Estimated by a model fitted to DFT

Calculations on the 1NN complex of Zr on the Hf sublattice with the Mn_Hf substitutional defect in monoclinic HfO2 with ML-predicted HSE06 (remark: shallow levels aren't counted) yield a transition level for 0/-1 relative to the VBM of 1.87 eV.